compound  method  remark  Young modulus [GPa]
a-P0.67Al0.19Mg0.14O2.1  ML-r2SCAN+rVV10  a learned potential made the glass  59
a-Te0.52Ge0.35Sn0.13  ML-r2SCAN+rVV10  a learned potential made the glass  28